# Neural-network predictions for materials that may not exist (not calculations)

When Mn₃C₃B₄ (space group No. 38) is calculated with ML-r²SCAN, the interband contribution to ε2 at 0.5 eV is 25.4.
When melilite-type Sr₂CuSi₂O₇ is calculated with ML-r²SCAN, the elastic constant C33 is 132 GPa.
We ran ML-r²SCAN on W5Ga3 (space group I4/mcm) and found that its Fermi-surface rms average of vF is 4.00 ×10⁵ m/s.
We ran ML-r²SCAN on Ca₂Ag(GaO₃)₂ (space group No. 12) (at 300 K) and found that its 100 × κC/(κP + κC) is 9.0.
When Ca₂Rh₂Nb₆P (calcium rhodium niobium phosphide) (space group No. 38) is calculated with ML-r²SCAN, the mass density is 6.80 g/cm3.
When LiHoSe2 (space group R-3m) is calculated with ML-r²SCAN, the phonon cutoff frequency is 295 cm^-1.
We ran ML-r²SCAN on Y3PtGa3 (space group C2/m) and found that its interband contribution to ε2 at 1.5 eV is 20.6.
We ran ML-r²SCAN shifted to the HSE06 gap on AgV3O8 (space group P-3m1) and found that its refractive index for 589 nm light polarised normal to the c axis is 2.87.
When La₄GdN₅ (lanthanum gadolinium nitride) (space group No. 79) is calculated with ML-r²SCAN, the mean atomic volume is 18.0 Å³/atom.
When InAsS₄ (space group No. 60) is calculated with ML-r²SCAN+rVV10, the estimated minimum vertical gap between the valence and conduction bands is 1.76 eV.
When PdZr₂O₆ (palladium zirconium oxide) (space group No. 53) is calculated with ML-r²SCAN, the average LO phonon energy is 63.4 meV.
We ran ML-r²SCAN+rVV10 on Zr₂Sn₂Bi intermetallic (space group No. 65) and found that its absorptive part ε2 of the complex permittivity for 633 nm light is 24.6.
We ran ML-r²SCAN with HSE06 band edges on B vacancy in AgBS2 (space group I-42d) (in the growth that favours it most) (remark: further charges may be stable) and found that its defect formation energy at the valence band maximum (q = +1) is 1.80 eV.
When Ni2Pt9Ag (space group P4/mmm) is calculated with ML-r²SCAN, the resistivity–mean free path product along the best axis is 7.6 ×10⁻¹⁶ Ω m².
When Ta₂MoO₇ (tantalum molybdenum oxide) (space group No. 1) is calculated with ML-r²SCAN+U, the estimated minimum vertical gap between the valence and conduction bands is 1.17 eV.
We ran ML-r²SCAN on Y₂Cu₃Ga intermetallic (space group No. 69) and found that its R(450 nm) is 39.4 %.
We ran ML-r²SCAN with HSE06 band edges on an Asᵢ center in BaZn₂As₂ (barium zinc arsenide) (space group No. 62) (in the growth that favours it most) (remark: further charges may be stable) and found that its defect formation energy at the valence band maximum (q = -1) is 2.78 eV.
When CaAc2Ni2B2Ga3 (space group I4/mmm) is calculated with ML-r²SCAN, the light transmittance τv of a 10 nm layer is 28.4 %.
When MgRu5 (space group C2) is calculated with ML-r²SCAN, the negative of the ratio of the real to the imaginary part of the permittivity at 633 nm is 0.16.
We ran ML-r²SCAN on Rh₂IrCu intermetallic (space group No. 123) and found that its negative of the ratio of the real to the imaginary part of the permittivity at 633 nm is 0.86.
When TlEuYCl6 (space group P-31c) is calculated with ML-HSE, the estimated Eg^dir (with SOC) is 3.07 eV.
When a platinum(100)/beryllium(0001) junction is calculated with ML-r²SCAN+rVV10, the contact potential difference Φ(Pt) − Φ(Be) is 0.48 eV.
We ran ML-r²SCAN on Y22CuNi9Sn3 (space group P-42m) and found that its absorption cross section per unit volume of a small sphere in water from 700 to 1350 nm is 5.75 μm²/μm³.
When Sr₂YReO₆ (strontium yttrium rhenium oxide) (space group No. 12) is calculated with ML-r²SCAN, the interconnect figure of merit ρλ is 43.6 ×10⁻¹⁶ Ω m².